* Ba2CuTaO6 (-111) surface [#1]: ML-r2SCAN+U surface energy γ 0.9 J m⁻²
* MnFe4SiMo2 (211) surface [#140]: ML-DFT-r2SCAN surface energy γ 2.5 J m⁻²
* CaAl2Ge2 (103) surface [#139]: ML-DFT-r2SCAN surface energy γ 0.5 J m⁻²
* LaIr2SiC (112) surface [#63]: ML-r2SCAN+rVV10 surface energy γ 1.7 J m⁻²
* TiGa2Ge (001) surface [#119]: ML-DFT-r2SCAN surface energy γ 1.1 J m⁻²
* Ni3MnO4 (101) surface [#166]: ML-DFT-r2SCAN surface energy γ 1.3 J m⁻²
* Ca3(BO3)2 (01-2) surface [#2]: ML-DFT-r2SCAN surface energy γ 0.7 J m⁻²
* Sc2TaB3 (130) surface [#63]: ML-DFT-r2SCAN surface energy γ 2.3 J m⁻²